trigonal RhCuSn2 in #164 was studied in ML-r2SCAN, where its Re ε_r at 633 nm wavelength equals -7.4.
Within ML-HSE06, orthorhombic BaLaAgTeSe2 in #63 is found to have an electronic polarizability of 28.4 Å³ per formula unit.
tetragonal TiSiP in #129 was studied in ML-r2SCAN, where its R(450 nm) equals 51.5 %.
Within ML-r2SCAN with HSE06 band edges, P on the Zn site in tetragonal ZnGeP2 in #122 (Δμ at the growth limit of lowest defect ΔH_f) (remark: further charges may be stable) is found to have an E_f(q = 0, E_F = E_VBM) of 2.44 eV.